Compound; Functional; Remark; CBM of the second layer relative to the first layer [eV]
β-AlIn0.25Ga0.75O3/β-(In0.25Ga0.75)2O3 heterostructure on a (−201) β-AlGaO3 substrate; an ML model of a dielectric-dependent hybrid + spin-orbit coupling; this method failed a lab check; -0.86